Compound	Symmetry	Case	Theory	ΔE for site exchange of a nearby atom pair [eV]
Y3RuSb4	P63/mmc, no. 194	Ru and Sb on each other's sites, charge: 0	ML-DFT-r2SCAN	2.8